formula & symmetry & functional & second-order elastic constant C$_{44}$ [GPa] \\
\hline
Pr2Ni2Y & P4/mbm & ML-r²SCAN & 22 \\